Surrogate-model predictions

The Pd_C–Oᵢ pair in 4H-silicon carbide in No. 186 was studied in surrogate DFT-HSE06 (remark: shallow levels aren't counted), where its (0/-1) charge transition level above the VBM equals 2.15 eV.
As on Ga's site next to interstitial Na in zinc-blende GaAs in F-43m was studied in estimated DFT-HSE06, where its binding energy of the complex (positive if bound) for neutral pair from neutral constituents equals 0.33 eV.
The Lu_Sc–Feᵢ pair in bixbyite scandia was studied in ML-predicted DFT-HSE06, where its binding energy of the complex (positive if bound) for Lu_Sc⁰ + Feᵢ⁺¹ → (Lu_Sc–Feᵢ)⁺¹ equals 0.04 eV.
Within ML-estimated DFT-HSE06, Ca on Al's site next to Mg on Al's site in theta-Al2O3 in C2/m is found to have a binding energy of the complex (positive if bound) for Ca_Al⁰ + Mg_Al⁻¹ → (Ca_Al–Mg_Al)⁻¹ of 0.31 eV.
Within ML-estimated DFT-HSE06, the Ge_Ga–W_Ga pair in GaN (gallium(III) nitride) (remark: shallow levels aren't counted) is found to have a (+1/0) charge transition level above the VBM of 3.18 eV.
The B_In–Se_O pair in bixbyite indium(III) oxide was studied in surrogate DFT-HSE06, where its binding energy of the complex (positive if bound) for B_In⁰ + Se_O⁺² → (B_In–Se_O)⁺² equals 1.63 eV.
The P_Ge–Te_Ge pair in Ge (germanium) was studied in ML-DFT-HSE06, where its binding energy of the complex (positive if bound) for neutral pair from neutral constituents equals 0.33 eV.
Within estimated DFT-HSE06, the In_Ga–Se_P pair in GaP (gallium(III) phosphide) is found to have a binding energy of the complex (positive if bound) for In_Ga⁰ + Se_P⁺¹ → (In_Ga–Se_P)⁺¹ of 0.03 eV.
The Lu_Hf–N_O pair in monoclinic hafnia in No. 14 was studied in estimated DFT-HSE06, where its binding energy of the complex (positive if bound) for Lu_Hf⁻¹ + N_O⁺² → (Lu_Hf–N_O)⁺¹ equals 0.68 eV.
Vanadium migration by the interstitial mechanism in WSe2 in P63/mmc (bulk 2H, charge +2) was studied in ML-DFT-r2SCAN, where its migration barrier equals 1.41 eV.
The B_C–Cd_C pair in cubic diamond (carbon) was studied in ML-DFT-HSE06 (remark: shallow levels aren't counted), where its (-2/-3) charge transition level above the VBM equals 5.24 eV.
The Hᵢ–Naᵢ pair in cubic boron arsenide in No. 216 was studied in ML-estimated DFT-HSE06, where its binding energy of the complex (positive if bound) for Hᵢ⁺¹ + Naᵢ⁺¹ → (Hᵢ–Naᵢ)⁺² equals -0.19 eV.